Ni (space group Pm-3n), isolated Ti solute atom by ML-r2SCAN => heat of solution with respect to the pure elemental solute -1.44 eV